cobalt containing dissolved magnesium at 600 kelvin | ML-DFT-r2SCAN | ΔG_seg at grain boundaries: -0.5 eV